Predictions of a model fitted to DFT for possibly hypothetical materials (not calculations).

| formula | space group | method | result |
|---|---|---|---|
| Na₇Si₈Mg₉ | R3̄m, no. 166 | ML-r2SCAN, quasi-harmonic to first order | average linear CTE at 300 K (r2SCAN) 22.0 ppm/K |
| C₂₂H₁₄N₂ | P1̄, no. 2 | ML-r2SCAN meta-GGA | αV/3 at 300 K 22.1 ppm/K |